formula	functional	result
Fe (110) (Im3̄m) on TiN (100) (Fm3̄m)	ML-r²SCAN+rVV10	contact potential difference Φ(Fe) − Φ(TiN) 2.1 eV
CoSi₂ (111) (Fm3̄m) on CoAl (110) (Pm3̄m)	ML-r²SCAN+rVV10	contact potential difference Φ(CoSi₂) − Φ(CoAl) 0.2 eV